{"compound": "orthorhombic zirconium disulfide (ZrS2)", "space_group": "Pnma, No. 62", "system": "hydrogen interstitial defect (H_i)", "method": "an ML model of the study of a defect (r2SCAN+rVV10, against HSE06's band edges)", "remark": "further charges may be stable", "defect's formation energy in mid-gap, under the growth that favours it [eV]": 0.71}